{"formula": "Ti4Co2In5", "sg": "P2/m, no. 10", "xc": "ML-r2SCAN", "shear modulus G [GPa]": 63}